formula  space group  theory  electron mass m* in the basal (ab) plane [m₀]
AlSc2GeO6  R3, no. 146  ML-r2SCAN+U  3.6
CrScSbO6  P42nm, no. 102  ML-r2SCAN+U  8.8
TaK2RbTe4  I-42m, no. 121  ML-r2SCAN+rVV10  0.82
Ba3SiSe2F6  P-3m1, no. 164  ML-r2SCAN+rVV10  0.68
KScSeS  R3m  ML-r2SCAN+rVV10  0.65
CaCdF4  I41/amd  ML-DFT-r2SCAN  0.52
OsNiF6  R-3, no. 148  ML-r2SCAN+U  16.5
SrVO3F  R3  ML-DFT-r2SCAN  6.9